This document contains no calculations or measurements, only machine-learned estimates of what each named method would give. Some random noise has been added.

Method: ML-predicted HSE06; property: pair stabilization energy (energy saved by combining two neutral defects into a neutral complex); structure: the product of one vanadium atom in an interstitial position falling into a vacancy left by a missing O atom in monoclinic HfO2; value: 1.4 eV.
Result for Li at an interstitial site at an interface site in the amorphous Ta0.9Nb0.1O2.5/Si(001) stack (remark: an idealized interface; a learned potential made the glass), ML-predicted r2SCAN level, minimum segregation energy (interface minus semiconductor interior, at the most favourable site): -1.6 eV.
If ML-predicted r2SCAN is used for an extra Ru atom between lattice sites at the interface that Si(001) forms with Pt (remark: an idealized interface), the resulting solute segregation energy (energy with the dopant at its preferred interface site less that with it in the semiconductor) is -1.3 eV.
In the ML-predicted HSE06 description of substitutional Mo on the Si site directly beside a substitutional Zr atom in Si (Fd-3m), the neutral-pair binding energy (positive when the pair is more stable than its separate neutral parts) is 2.4 eV.
ML-predicted HSE06 predicts the interstitial-to-cluster binding energy for the defect in silicon made by adding a single Li interstitial to the vacancy-dopant cluster B3V (remark: all defects neutral) to be 2.3 eV.
This section concerns the Mg3V cluster in germanium with one Mo atom in an interstitial position attached, whose trap binding energy (last interstitial only, all species neutral, positive if trapped) in ML-predicted HSE06 is 2.63 eV.
In ML-predicted HSE06, the defect-defect binding energy associated with a complex of the Ru interstitial and the Be-on-Al substitution at nearest-neighbour separation in α-Al2O3 (remark: all defects neutral) is 7.6 eV.
Entry for an interface holding 1.1e15 atoms/cm² of C between Pd(001) and CdF2(111) (fluorite structure) (remark: not checked against measurements): ML-predicted r2SCAN work of adhesion (energy per area to part the interface into relaxed surfaces, leaving the impurity where the energy is lower) = 0.4 J/m².
We consider interstitial S in the interfacial region of amorphous Al0.6Nd0.4O1.5/Si(001) (remark: an idealized interface; a learned potential made the glass), for which the ML-predicted r2SCAN bulk-to-interface segregation energy is -2.38 eV.
The short answer is that the ML-predicted r2SCAN segregation energy per atom (most stable interface position minus a position inside the semiconductor) for an interface between YGe (CrB type) and SiGe(001) containing the Na interstitial (remark: an idealized interface) is -0.85 eV.
With exchange and correlation described by ML-predicted HSE06, the sequential binding energy (energy with which the preformed neutral cluster holds one further neutral interstitial) for silicon containing a single Mn interstitial attached to the vacancy-dopant cluster Be2V is 2.22 eV.
The ML-predicted r2SCAN+rVV10 functional places the relaxed separation work for the Os(0001)/rhenium diboride-type ReB2(11-20) boundary decorated with 13.4 S atoms per square nanometre (remark: this method has passed no lab check, and failed one on pairs that react) at 3.1 J/m².
Next is the Ni interstitial paired with the Ga-on-Ge substitution at nearest-neighbour distance in SiGe, ordered as zinc blende (the real alloy is random), where ML-predicted HSE06 puts the association energy (energy released on pairing, with all species neutral) at 1.39 eV.
Within ML-predicted r2SCAN, the relaxed separation work (lower of the values for leaving the impurity on the film or on the substrate) for V(110) bonded to K-ended cubic perovskite-type KMgF3(001) with a sheet density of 8.5e14 C atoms per cm² in between (remark: not checked against measurements) comes to about 0.4 J/m².
Modelling substitutional Mn on the Ga site in the first coordination shell of the V_O defect in β-Ga2O3 with ML-predicted HSE06, one finds that the binding energy (cost of moving the two defects far apart, all species neutral) is -0.42 eV.
Here the pairwise binding energy for a single Cr atom replacing Ga and one W atom in an interstitial position in adjacent positions in the GaN (P63mc) lattice (remark: all defects neutral) is given by ML-predicted HSE06 as about 2.4 eV.
